Values estimated by a neural network for real and hypothetical materials (not simulated directly):

At the ML-r2SCAN level, La3UGe2Rh7Au6 [P2/m] shows an interband ε2 (2 eV) of 20.8.

At the ML-r2SCAN level, GaCu7Sr2P3 [I-4m2] shows an interband ε2 (2 eV) of 10.8.